ML-r2SCAN predicts that the nickel–germanium anti-site defect pair in CaNi2Ge2 (I4/mmm) (charge: 0) has a total energy change on exchanging the positions of two nearby atoms of 1.7 eV. ML-r2SCAN predicts that the chromium–tantalum anti-site defect pair in Ca2CrTaN4 (P2/m) (charge: 0) has a total energy change on exchanging the positions of two nearby atoms of -0.2 eV. ML-r2SCAN gives the gallium–palladium anti-site defect pair in La2Ga8Pd15F14 (C2/c) (charge: 0) a total energy change on exchanging the positions of two nearby atoms of 1.9 eV. ML-r2SCAN predicts that the silicon–cadmium anti-site defect pair in Cd2Si3O8 (C2/m) (charge: 0) has a total energy change on exchanging the positions of two nearby atoms of 4.1 eV. ML-r2SCAN gives Fe and Ge on each other's sites in Fe2GeO5 (Cmcm) (charge: 0) a total energy change on exchanging the positions of two nearby atoms of 0.7 eV. ML-r2SCAN predicts that the bismuth–yttrium anti-site defect pair in Bi3YS6 (Ia-3) (charge: 0) has a total energy change on exchanging the positions of two nearby atoms of 0.1 eV. ML-r²SCAN+U predicts that the nickel–oxygen anti-site defect pair in Gd2Ni2O5 (Pnma) (charge: 0) has a total energy change on exchanging the positions of two nearby atoms of 6.5 eV. ML-r2SCAN predicts that Al and Fe on each other's sites in FeAl2 (Fm-3m) (charge: 0) has a total energy change on exchanging the positions of two nearby atoms of 1.3 eV. ML-r2SCAN gives the carbon–barium anti-site defect pair in BaC6H (P-6m2) (charge: 0) a total energy change on exchanging the positions of two nearby atoms of 9.6 eV. ML-r2SCAN gives the iron–germanium anti-site defect pair in CrFe6Ge4 (R-3m) (charge: 0) a total energy change on exchanging the positions of two nearby atoms of 1.5 eV. ML-r2SCAN gives the zinc–titanium anti-site defect pair in Ti3Zn (Pmmn) (charge: 0) a total energy change on exchanging the positions of two nearby atoms of 0.8 eV. ML-r2SCAN predicts that the silver–nickel anti-site defect pair in AgNiGa2O4 (P-6m2) (charge: 0) has a total energy change on exchanging the positions of two nearby atoms of 1.0 eV.